# A fitted model's guesses for real and hypothetical materials (not calculations)

Q: What does ML-r2SCAN give for Sr<sub>2</sub>MoO<sub>6</sub> (Pm, No. 6) (at a temperature of 300 K)?
A: The lattice thermal conductivity without isotope scattering is 1.21 W m-1 K-1.

Q: What does ML-r²SCAN+rVV10 give for amorphous germanium-tellurium-sulfur (7 at.% Ge, 15 at.% Te and 78 at.% S) (remark: a learned potential made the glass)?
A: The E<sub>form</sub> is 0.05 eV per atom.

Task: estimate the ML model of the study of adsorption in HSE06+D4 (starting from r²SCAN's structures) result for the (130) surface plane of Ho<sub>2</sub>B<sub>4</sub>C (Pbam, No. 55).
Answer: ΔE_O* (HSE06+D4) -2.93 eV

Task: estimate the ML-r²SCAN+rVV10 result for amorphous Hf19Se27Te19N35 (remark: a learned potential made the glass).
Answer: E<sub>form</sub> -0.79 eV per atom

Task: estimate the ML-r²SCAN+U, without spin-orbit coupling, averaged at 300 K, over all directions result for Rb<sub>8</sub>Pu<sub>2</sub>In<sub>2</sub>MoO<sub>16</sub> (P321, No. 150).
Answer: average hole effective mass 16.9 m_0

Q: What does ML-r2SCAN give for Li<sub>3</sub>Ir (P-6m2, No. 187)?
A: The compression modulus is 52 GPa.

Q: What does ML-r²SCAN+rVV10 give for CdInW<sub>2</sub>O<sub>6</sub> (P4<sub>2</sub>/mnm, No. 136)?
A: The formation energy from the elements is -1.79 eV per atom.

Q: What does ML-HSE06 + SOC give for InAs/Al<sub>0.8125</sub>Ga<sub>0.1875</sub>As<sub>0.25</sub>Sb<sub>0.75</sub>, strained to In<sub>0.875</sub>Al<sub>0.125</sub>P (001) (remark: this method failed a lab check)?
A: The band offset VBM(InAs) − VBM(Al<sub>0.8125</sub>Ga<sub>0.1875</sub>As<sub>0.25</sub>Sb<sub>0.75</sub>) is -0.20 eV.